Estimates, from a fitted model

# ML-estimated atomic volume [Å³/atom]; ML-estimated thermal conductivity λ [W/(m K)]; ML-estimated temperature of fusion [kelvin]; ML-estimated formation enthalpy [eV/at.]; ML-estimated elastic modulus [gigapascals]
Ta₃SnCl₆O₁₀ | 20.2 1.8 795 -1.92 38.7
Ag₂HgH₅C₅SCl₂ | 14.53 0.9 522 -0.05 18.8
KBi₄O₆ | 18.21 1.3 1082 -1.32 55
Rh₁₅C₂₆ | 9.93 34 1575 0.32 261
Fe3Pt1.7Rh0.3 | 13.58 23 1652 -0.19 187
NdZr₂P₂ | 20.6 17 2432 -1.45 175
AlH₁₈CS₂N₂.₂₅P₀.₇₅O₁₄ | 9.06 1.0 498 -1.18 30.7
Nb₃Ag₇SnO₁₂ | 14.22 0.54 1130 -1.52 59
Sr2MgTeO6 | 12.38 3.5 2179 -2.66 194
ZnAg₈P₂O₁₀ | 13.75 1.0 1093 -1.18 53
I₆BrNCl₄O₂ | 30.6 0.62 344 -0.13 13.7
CuGe₄Bi₂O₁₂ | 13.66 2.4 1319 -1.63 88
BiH₇C₄SBr₂O₂ | 14.25 1.0 492 -0.36 17.2
Ba₂TbInTe₅ | 35.6 0.61 1381 -1.47 43.3
VGeH₂O₅ | 9.99 3.2 1098 -1.82 119
Lu₂Al₄CuO₁₀ [P2₁/c] | 10.22 4.0 1985 -3.29 242
MgNiSn [P6₃/mcm] | 18.02 42 1191 -0.31 103
KZr2CoF11 | 14.76 1.6 1094 -3.54 61
K3BaCu7Se6 | 22.4 0.57 1203 -0.82 43.4
YbMgRu | 20.6 14 1145 -0.26 80
C₆H₆YN₃O₂S | 11.80 1.9 614 -0.46 25.2
cerium monocarbide (CeC) | 18.91 11 2133 -0.47 103
Li₃VB₆O₁₃ [P2₁2₁2₁] | 9.79 3.8 1031 -2.59 95
Ag₂LuC₂O₆F | 12.39 1.1 1067 -1.83 62